These calculated values have been blurred a little, so none is exact.

Using approximate HSE06 + spin-orbit coupling, we find that the dopant segregation energy referenced to the bulk for Sn for Si in plane 1 (site 2, with 1 Ti and 4 Si as neighbours) at a contact of amorphous Ti0.50Si0.50 on Si, wide sample 9 is about -0.64 eV.
Our approximate r2SCAN (VASP, relaxed) estimate of the dopant segregation energy referenced to the bulk for Ga substituting for Ge in plane 2 at the interface of amorphous Ti$_{0.33}$(Si,Ge)0.67 on Si$_{0.5}$Ge$_{0.5}$ (site 4, with 1 Ti, 3 Ge and 1 Si neighbors, sample 4) is -0.7 eV.
Approximate HSE06 + spin-orbit coupling dopant segregation energy referenced to the bulk for As substituting for Si in atomic layer 2 (site 3, coordinated by 2 Ti, 1 Ge and 3 Si) in sample 4 of an amorphous Ti$_{0.62}$(Si,Ge)0.38 contact on Si$_{0.5}$Ge$_{0.5}$: about -0.58 eV.
Based on approximate r2SCAN (VASP, relaxed), the dopant segregation energy referenced to the bulk for the carbon impurity occupying silicon site 4 in plane 3, surrounded by 4 Si, at an amorphous Ti$_{0.50}$Si$_{0.50}$ contact on silicon (sample 14) is estimated at 0.02 eV.
For the B-for-Si substitution in layer 1 of a-Pt$_{0.50}$Si$_{0.50}$/Si interface sample 2 (site 1, NN: 2 Pt + 2 Si), the approximate HSE06 + spin-orbit coupling dopant segregation energy referenced to the bulk is -0.5 eV.
Approximate HSE06 (Ansatz, unrelaxed) dopant segregation energy referenced to the bulk for P for Si in plane 3 (site 1, with 1 Ge and 3 Si as neighbours) at a contact of amorphous Ti0.33(Si,Ge)0.67 on Si0.5Ge0.5, sample 3: about -0.43 eV.
The value we adopt for the approximate r2SCAN (VASP, unrelaxed, k points: 3) dopant segregation energy referenced to the bulk of P for Si in plane 1 (site 5, with 1 Ti and 4 Si as neighbours) at a contact of amorphous Ti0.50Si0.50 on Si, wide sample 6 is about -0.28 eV.
This section concerns the P dopant occupying Si site 1 in layer 3 of an amorphous Ti$_{0.33}$(Si,Ge)0.67 contact to Si$_{0.5}$Ge$_{0.5}$ (1 Ge and 3 Si nearest neighbors, sample 3), whose dopant segregation energy referenced to the bulk in approximate HSE06 (Ansatz, unrelaxed) is -0.8 eV.
We report the approximate HSE06 + spin-orbit coupling dopant segregation energy referenced to the bulk for the B-doped a-Ti$_{0.50}$Si$_{0.50}$/Si contact (wide sample 8, dopant on Si site 3 in the film, next to 6 Ti + 1 Si) as -0.4 eV.
The entry for S replacing Ge at site 1 of an amorphous Ti$_{0.50}$(Si,Ge)0.50 film in contact with Si$_{0.5}$Ge$_{0.5}$ (sample 1, coordination: 1 Ti, 3 Ge, 1 Si) records the approximate r2SCAN (VASP, relaxed) dopant segregation energy referenced to the bulk as about -1.79 eV.
At the approximate r2SCAN (VASP, relaxed) level, the dopant segregation energy referenced to the bulk for P for Si in plane 1 (site 1, with 1 Co and 3 Si as neighbours) at a contact of amorphous Co0.50Si0.50 on Si, sample 2 is about -0.88 eV.
Approximate HSE06 (VASP, unrelaxed) predicts the dopant segregation energy referenced to the bulk for the boron impurity occupying silicon site 2 in plane 3, surrounded by 4 Si, at an amorphous Ti$_{0.50}$Si$_{0.50}$ contact on silicon (sample 22) to be about -0.50 eV.
System: the gallium impurity occupying silicon site 3 in plane 3, surrounded by 4 Si, at an amorphous Ni$_{0.50}$Si$_{0.50}$ contact on silicon (sample 4); functional: approximate HSE06 + spin-orbit coupling; dopant segregation energy referenced to the bulk: -0.64 eV.
Question: For the Sb dopant occupying Si site 2 in layer 5 of an amorphous Ni$_{0.50}$(Si,Ge)0.50 contact to Si$_{0.5}$Ge$_{0.5}$ (3 Ge and 1 Si nearest neighbors, sample 4), what is the dopant segregation energy referenced to the bulk in approximate r2SCAN (VASP, relaxed, k points: 4, spin orbit: False)? Answer: about -0.6 eV.
For In substituting for Si in atomic layer 2 (site 3, coordinated by 1 Ti, 1 Ge and 3 Si) in sample 10 of an amorphous Ti$_{0.50}$(Si,Ge)0.50 contact on Si$_{0.5}$Ge$_{0.5}$, the approximate r2SCAN (Ansatz, unrelaxed, spin orbit: False) dopant segregation energy referenced to the bulk is about -0.20 eV.
Note on In for Si in plane 1 (site 2, with 1 Ti, 3 Ge and 1 Si as neighbours) at a contact of amorphous Ti0.33(Si,Ge)0.67 on Si0.5Ge0.5, sample 3: dopant segregation energy referenced to the bulk with approximate HSE06 + spin-orbit coupling is about -1.13 eV.
The entry for the Sn dopant occupying Si site 1 in layer 1 of an amorphous Ti$_{0.33}$(Si,Ge)0.67 contact to Si$_{0.5}$Ge$_{0.5}$ (2 Ge and 2 Si nearest neighbors, sample 2) records the approximate HSE06 + spin-orbit coupling dopant segregation energy referenced to the bulk as 0.05 eV.
Next is In for Si in plane 4 (site 1, with 4 Si as neighbours) at a contact of amorphous Pt0.50Si0.50 on Si, sample 1, where approximate r2SCAN (VASP, relaxed, k points: 6, spin orbit: False) puts the dopant segregation energy referenced to the bulk at -0.13 eV.
